ML-GGA-PBEsol gives Al1 Li1 Mg3 Pd1 Y13(001) in Pm, monoclinic a surface formation energy of 1.03 J m-2. ML-r²SCAN gives Co3 Lu1(110) in Pm-3m, cubic a surface formation energy of 1.67 J m-2. ML-r²SCAN predicts that Ga1 Re2 Ti1(211) in Fm-3m, cubic has a surface formation energy of 1.87 J m-2. ML-r²SCAN gives ordered Sc7TaSn0.5Ge10.5(121) in Pmm2, orthorhombic a surface formation energy of 1.10 J m-2.